At the ML-r2SCAN+rVV10 with HSE06 band edges level, the iron monosilicide (100)/antimony trisulfide (100) interface shows a valence-band offset (FeSi minus Sb2S3) of 0.30 eV.